{"compound": "monoclinic CsBS3", "space_group": "P2_1/c", "system": "Cl substituting for S, at the chemical potential limit most favorable to the defect", "method": "ML-r2SCAN+rVV10 with HSE06 band edges", "remark": "further charges may be stable", "defect formation energy E^f for a mid-gap Fermi level [eV]": 1.50}
{"compound": "a-Ti0.81Bi0.12W0.07O2.01", "method": "ML-r2SCAN+rVV10", "remark": "a learned potential made the glass", "ρ [g/cm^3]": 4.95}
{"compound": "β-Ga2O3/β-Al0.5In0.5GaO3 on β-Al0.25Ga1.75O3(−201)", "method": "an ML model of a dielectric-dependent hybrid + spin-orbit coupling", "remark": "this method failed a lab check", "conduction band offset (β-Al0.5In0.5GaO3 relative to β-Ga2O3) [eV]": 0.07}
{"compound": "orthorhombic PaBa2CsS5", "space_group": "Immm", "method": "ML-HSE06", "predicted VBM–CBM gap [eV]": 2.61}
{"compound": "Cs6OI4", "space_group": "R-3c", "system": "(01-12) surface", "method": "ML-r2SCAN+rVV10", "ionisation energy [eV]": 3.40}
{"compound": "La4In5S13", "space_group": "Pbam", "system": "(010) surface", "method": "ML-r2SCAN", "E_surf [J/m^2]": 0.54}
{"compound": "monoclinic NiMg3Sr", "space_group": "P2_1/m", "method": "ML-r2SCAN", "plasma energy [eV]": 3.87}
{"compound": "junction between Si1−xGex (x = 0.3125) and Si0.875Ge0.0625Sn0.0625, strained to Ge (001)", "method": "ML-HSE06 + spin-orbit coupling", "remark": "this method failed a lab check", "valence band offset (Si0.6875Ge0.3125 relative to Si0.875Ge0.0625Sn0.0625) [eV]": 0.05}
{"compound": "amorphous Hf46Mg41Sr13 oxynitride with 6% N", "method": "ML-r2SCAN", "remark": "a learned potential made the glass", "static k value": 15.4}
{"compound": "tetragonal AlBiO3", "space_group": "P4_1", "system": "neutral Al vacancy defect, μ_Al at the Al-rich limit", "method": "ML-r2SCAN", "defect formation energy [eV]": 11.39}
{"compound": "a-Te0.69Si0.17Li0.14", "method": "ML-r2SCAN+D3", "remark": "a learned potential made the glass", "form. energy [eV atom⁻¹]": -0.14}
{"compound": "Hf0.45Ni0.26B0.2Al0.09 metallic glass", "method": "ML-r2SCAN", "remark": "a learned potential made the glass", "ρ [g/cm^3]": 11.23}
{"compound": "double-layer IrPtS4", "method": "ML-r2SCAN+rVV10", "remark": "this method failed a lab check", "ideal work of separation [J/m^2]": 0.476}
{"compound": "cubic AlP(110) covered by trigonal Si3N4(10-10), coincidence cell 4", "method": "ML-r2SCAN+rVV10 with HSE06 band edges", "valence band offset (Si3N4 relative to AlP) [eV]": -0.89}
{"compound": "monoclinic Ge3Pd5Pt10Rh12", "space_group": "C2/m", "method": "ML-r2SCAN", "shear modulus G [GPa]": 87}
{"compound": "Li2CuTaTe4", "space_group": "P-42m", "method": "ML-QSGW", "predicted VBM–CBM gap [eV]": 2.98}
{"compound": "Sr2Pd6GaPb", "space_group": "Pm", "method": "ML-r2SCAN", "plasma energy [eV]": 3.13}
{"compound": "monoclinic CdV2O6 (cadmium metavanadate)", "space_group": "C2/m", "system": "Ni substituting for vanadium", "method": "ML-r2SCAN with HSE06 band edges", "remark": "further charges may be stable", "transition level ε(0/1+) measured from the VBM [eV]": 1.12}
{"compound": "junction between AlxGa1−xN (x = 0.0625) and In0.25Al0.1875Ga0.5625N, strained to Al0.8125Ga0.1875N (0001)", "method": "ML-HSE06 + spin-orbit coupling", "remark": "this method failed a lab check", "valence band offset (Al0.0625Ga0.9375N relative to In0.25Al0.1875Ga0.5625N) [eV]": -0.23}
{"compound": "rutile CoF2(110) covered by orthorhombic CaTiO3(100)", "method": "ML-r2SCAN+rVV10 with HSE06 band edges", "valence band offset (CaTiO3 relative to CoF2) [eV]": -0.68}
{"compound": "monolayer BiOBr on Pd(110)", "method": "ML-r2SCAN+rVV10 with HSE06 band edges", "remark": "this method failed a lab check", "electron barrier height [eV]": -0.22}
{"compound": "tetragonal Ca3Li2Te2F4(1 0 3) surface", "space_group": "I4/mmm", "method": "ML-r2SCAN", "E_surf [J/m^2]": 0.50}
{"compound": "a-Si0.52S0.48", "method": "ML-r2SCAN+rVV10", "remark": "a learned potential made the glass", "Young's modulus E [GPa]": 32.9}
{"compound": "orthorhombic MgThH3(0 1 0) surface", "space_group": "Cmcm", "method": "an ML model of the study of adsorption in HSE06 (starting from r2SCAN's structures)", "ΔE_ads(CO) at the HSE06 level [eV]": -1.07}
{"compound": "kesterite Cu2ZnSnS4(001) covered by hexagonal InGaO3(10-12)", "method": "ML-r2SCAN+rVV10 with HSE06 band edges", "valence band offset (InGaO3 relative to Cu2ZnSnS4) [eV]": -2.69}
{"compound": "rhombohedral Bi3SnY8Te4", "space_group": "R-3m", "method": "ML-r2SCAN+rVV10", "formation energy per atom [eV atom⁻¹]": -1.37}
{"compound": "Pd(111) on Bi2O3(010) (bismite structure)", "method": "ML-r2SCAN+rVV10 with HSE06 band edges", "electron barrier height [eV]": 1.68}
{"compound": "tetragonal Ni4Ga2ZrMg", "space_group": "I4/mmm", "method": "ML-PBEsol", "bulk modulus [GPa]": 148}
{"compound": "rhombohedral LaMo3B4O12", "space_group": "R32", "method": "ML-r2SCAN+U", "formation energy per atom [eV atom⁻¹]": -2.62}
{"compound": "HfGe6Sn", "space_group": "P4/mmm", "system": "(001) surface", "method": "ML-r2SCAN", "adsorption energy E_ads of H at the r2SCAN level [eV]": 0.02}
{"compound": "inverse perovskite SnCe3N", "method": "ML-r2SCAN", "plasma energy [eV]": 2.49}
{"compound": "monoclinic Nb4CaO8", "space_group": "Cm", "method": "ML-r2SCAN+rVV10", "bulk modulus [GPa]": 174}